BeCuYZn (space group No. 216) by ML-DFT (r2SCAN) -> ω_p 5.23 eV
Dy12Li8Rb3S22 (space group No. 139) by ML-hybrid DFT (HSE06) (remark: 4f levels left out) -> estimated band gap E_g 0.00 eV